# Estimates from a network trained on simulations for known or invented materials (not calculations)

compound; symmetry; functional; mean sound speed [km/s]
Bi4Ni2O13SrTi2; P222; ML-r2SCAN meta-GGA; 2.92
CaLi2S2Se5SiSr; Pm; ML-r2SCAN meta-GGA; 2.55
C3NPd2ScY3; P2; ML-r2SCAN meta-GGA; 3.46
Er2HfS5; Pbam; ML-r2SCAN+rVV10; 2.98